Estimates from a network trained on simulations for known or invented materials (not simulated directly)

crystal, symmetry, system, method, result
GaIn3LiP3SeS, C2, -, ML-r2SCAN+rVV10, mean lattice thermal conductivity with one isotope of each element at 300 K by the Boltzmann equation in r2SCAN 11.1 W/(m K)
MoWS3Se, P-3m1, T/K = 300, ML-r2SCAN+rVV10, isotopically pure lattice thermal conductivity 84 W/(m K)